Estimates for ideal, clean interfaces

We ran surrogate r2SCAN+rVV10 on the Cu6Sn5(100) [C2/c]/YNi2(110) [Fd-3m] interface and found that its work of separation per unit area is 3 J/m².